README: all listed values are machine-learned estimates of what the stated method would give and should not be cited as calculations or measurements. Some random noise has been added.

According to ML-estimated hybrid DFT (HSE06), the binding energy (positive if they attract) (between neutral defects) for the complex formed by Sc incorporated on the Ga sublattice and Se incorporated on the As sublattice in CuAu-I ordered InGaAs2 (compositionally ordered alloy) equals 0.6 eV.
For a defect pair in tungsten disulfide monolayer with a single Ru adatom next to Fe on the W sublattice, the complex binding energy (sum of the two neutral formation energies minus that of the neutral pair) expected from ML-estimated hybrid DFT (HSE06) is 2.9 eV.
The ML-estimated hybrid DFT (HSE06) prediction for the binding energy Eb for neutral defects (energy cost of separating the pair) of a complex of nickel replacing strontium and tantalum replacing titanium in tetragonal SrTiO3 (I4/mcm) is 0.72 eV.
When the (Y(Cu)–C(O)) defect complex in cubic Cu2O (Pn-3m) is treated with ML-estimated hybrid DFT (HSE06), the binding energy (positive if they attract) (between neutral defects) is 1.3 eV.
The short answer is that the ML-estimated hybrid DFT (HSE06) neutral binding energy (referenced to the two isolated neutral defects, positive if pairing is favoured) for an added Hf atom on top of the layer directly beside the Mn adatom in molybdenum ditelluride monolayer is about 1.0 eV.
Turning to an interstitial Mo atom paired with a Sn-on-Si substitution in sinoite (Si₂N₂O), the ML-estimated hybrid DFT (HSE06) binding energy of the complex (neutral defects, energy released on pairing) amounts to about 0.8 eV.
According to ML-estimated hybrid DFT (HSE06), the association energy (positive means attraction) for neutral pair from neutral constituents for the Mg<sub>Al</sub>-Mo<sub>Al</sub> associate in AlAs (aluminum arsenide) equals 0.6 eV.
